Calculated results with some random noise added

S at a site normally held by O with Ga on the Zn sublattice as its nearest neighbour in wurtzite ZnO in P63mc was studied in approximate HSE06 (remark: the host may rearrange around S_O(+2)), where its binding energy at E_F = the valence band's top equals -0.15 eV.
Within approximate HSE06, sulfur replacing a carbon atom paired with sulfur substituting for carbon in 4H-SiC is found to have a charge-neutral pair binding energy of -0.16 eV.
A nearest-neighbor pair of a fluorine atom at an interstitial site and nitrogen replacing a germanium atom in α-Ge was studied in approximate HSE06, where its binding energy (positive if they attract) (N_Ge(+1) + F_i(-1) → N_Ge–F_i(0)) equals 0.76 eV.
Within approximate HSE06, the 1NN complex of C at a site normally held by N with Zn occupying one Ga site in wurtzite GaN in P63mc is found to have a binding energy (positive if they attract) (C_N(0) + Zn_Ga(-1) → C_N–Zn_Ga(-1)) of 0.2 eV.